These calculated values have been blurred a little, so none is exact

wurtzite aluminium nitride, Va$_{Al}$-mediated Be$_{Al}$ diffusion, 4- charge state / approximate r2SCAN meta-GGA (remark: The guest and the vacancy have formal charges of one sign, so they may repel, and be kept together only by the definition) / migration barrier in the (0 0 1) plane 2.27 eV
zinc-blende GaAs (F-43m), O on As's site next to a vacancy of As / approximate HSE06 hybrid DFT (remark: the host may rearrange around O_As–v_As(0); O_As–v_As can rearrange into a lower defect; v_As can rearrange into a lower defect) / binding energy (isolated defects minus complex) for O$_{As}^{+}$ + Va$_{As}^{-}$ -> (O$_{As}$–Va$_{As}$)$^{0}$ 0.72 eV